Rough figures, taken from calculations and perturbed at random

{"formula": "zinc-blende GaAs", "sg": "F-43m", "case": "B_Ga substitution next to a Ga atom occupying an As site", "xc": "approximate HSE06", "remark": "B_Ga–Ga_As can rearrange into a lower defect", "binding energy of the complex formed via B_Ga(0) + Ga_As(-1) → B_Ga–Ga_As(-1) [eV]": 0.08}
{"formula": "diamond cubic Si", "case": "complex of B occupying one Si site and interstitial Cu at nearest-neighbour separation", "xc": "approximate HSE06", "binding energy in the neutral charge state [eV]": 1.54}